Calculated results with some random noise added

We ran approximate HSE06 on the titanium-oxygen pair (Ti_Hf–O_i) in HfO2 [Pca2_1] (remark: Ti_Hf–O_i(-6) may not be converged) and found that its complex binding energy for EF at the CBM (isolated defects minus complex) is -0.07 eV.